Estimated by a model fitted to DFT

| formula | symmetry | case | theory | result |
|---|---|---|---|---|
| ordered Hf$_{0.5}$Zr$_{0.5}$O$_{2}$ | Pc | $\mathrm{As_{Zr}}$–$\mathrm{Cd_{Hf}}$, an ordered alloy | ML-predicted HSE06 | complex binding energy for $\mathrm{As_{Zr}}^{•}$ + $\mathrm{Cd_{Hf}}$′ → ($\mathrm{As_{Zr}}$–$\mathrm{Cd_{Hf}}$)$^{×}$ (positive = bound) 0.58 eV |
| α-Al$_{2}$O$_{3}$ | R$\bar{3}$c | $\mathrm{Na_{Al}}$–$\mathrm{Zn_{Al}}$ | surrogate HSE06 | complex binding energy for neutral pair from neutral constituents (positive = bound) 0.68 eV |
| monoclinic ZrO$_{2}$ | - | $\mathrm{Be_{Zr}}$–$\mathrm{Fe_{Zr}}$ | ML-predicted HSE06 | complex binding energy for $\mathrm{Be_{Zr}}$′ + $\mathrm{Fe_{Zr}}$′ → ($\mathrm{Be_{Zr}}$–$\mathrm{Fe_{Zr}}$)′′ (positive = bound) 0.43 eV |
| wurtzite ZnO | - | $\mathrm{Sc_{Zn}}$–$\mathrm{V_{Zn}}$ | surrogate HSE06 | complex binding energy for neutral pair from neutral constituents (positive = bound) 2.54 eV |